Approximate values from a learned model for materials that may not exist (not simulated directly)

Formula & Symmetry & System & Theory & Remark & Valence band maximum below the vacuum level [eV] \\
\hline
Cd3O7Sn2(001) surface & No. 63 & from the bulk band edges & ML-DFT-HSE06 & - & 7.51 \\
B2Ba3S6(001) surface & No. 15 & from the bulk band edges & ML-DFT-r2SCAN & - & 4.93 \\
BLiO4Si(01-15) surface & No. 146 & from the bulk band edges & ML-DFT-r2SCAN & - & 8.27 \\
CaHMnO10P3(01-1) surface & No. 2 & from the bulk band edges & ML-DFT-HSE06 & - & 7.63 \\
Mo2O9SbTb(100) surface & No. 15 & from the bulk band edges & ML-DFT-HSE06 & 4f levels left out & 8.46 \\
samarium scandate(001) surface & No. 62 & from the bulk band edges & ML-DFT-r2SCAN & 4f levels left out & 6.01 \\
Ca9FeN8OSr3(110) surface & No. 225 & from the bulk band edges & ML-DFT-r2SCAN & - & 2.30 \\
potassium ferrite(120) surface & No. 33 & from the bulk band edges & ML-DFT-r2SCAN & - & 4.62 \\
Tl4HgTeS2 & C2 & (100) surface, from the bulk band edges & ML-r2SCAN+rVV10 & - & 4.43 \\
Au2O4Zn(101) surface & No. 88 & from the bulk band edges & ML-DFT-HSE06 & - & 7.52 \\
GeNa2O5Sn(103) surface & No. 129 & from the bulk band edges & ML-DFT-r2SCAN & - & 6.28 \\
Ba2Li2O6(010) surface & No. 2 & from the bulk band edges & ML-DFT-HSE06 & - & 4.80 \\
C9H10ScNO3(001) surface & No. 4 & from the bulk band edges & ML-r2SCAN+rVV10 & - & 5.89 \\
Bi2STe2(0001) surface & No. 164 & from the bulk band edges & ML-DFT-r2SCAN & - & 5.25 \\
O12Rb4Si5(100) surface & No. 81 & from the bulk band edges & ML-DFT-HSE06 & - & 6.88 \\
arsenic telluride(100) surface & No. 5 & from the bulk band edges & ML-DFT-HSE06 & - & 4.98 \\
lanthanum nickel manganite(10-14) surface & No. 148 & from the bulk band edges & ML-r2SCAN+U & - & 6.08 \\
BiF4(105) surface & No. 139 & from the bulk band edges & ML-r2SCAN+rVV10 & - & 8.99 \\
alpha-gadolinium metaborate(31-1) surface & - & from the bulk band edges & ML-r2SCAN+rVV10 & - & 7.27 \\
Ge2NiO5(110) surface & No. 31 & from the bulk band edges & ML-r2SCAN+U+rVV10 & - & 7.60 \\
Ti3ZrO8 & P-1 & (10-2) surface, from the bulk band edges & ML-DFT-r2SCAN & - & 7.31 \\
Al4Lu2O15Sr6(101) surface & No. 5 & from the bulk band edges & ML-DFT-r2SCAN & - & 5.60 \\
Al2Ba2O3S5Y2(001) surface & No. 14 & from the bulk band edges & ML-DFT-r2SCAN & - & 5.54 \\
Al2Ba2O5(110) surface & No. 55 & from the bulk band edges & ML-DFT-HSE06 & - & 4.68 \\
LiAlSi2C3 & P63/mmc & (11-21) surface, from the bulk band edges & ML-DFT-HSE06 & - & 5.03 \\
B2LuO6Sc(10-17) surface & No. 167 & from the bulk band edges & ML-DFT-HSE06 & - & 8.18 \\
Rb2NaCo(CN)6 & P21/c & (010) surface, from the bulk band edges & ML-DFT-r2SCAN & - & 8.07 \\
K4Mn3Na8O12(11-20) surface & No. 148 & from the bulk band edges & ML-DFT-HSE06 & - & 3.45 \\
O4SnZr(110) surface & No. 109 & from the bulk band edges & ML-r2SCAN+rVV10 & - & 8.08 \\
Cs3H18N9Sc2(11-20) surface & No. 167 & from the bulk band edges & ML-DFT-r2SCAN & - & 3.72 \\
Ga2SSn(101) surface & No. 122 & from the bulk band edges & ML-r2SCAN+rVV10 & - & 4.77 \\
Sr3CaO4 & R-3c & (11-20) surface, from the bulk band edges & ML-DFT-HSE06 & - & 4.29 \\